ML-r2SCAN+rVV10 gives O11 S2 V2 (R32, rhombohedral) an electron effective mass m* of 4.5 m₀.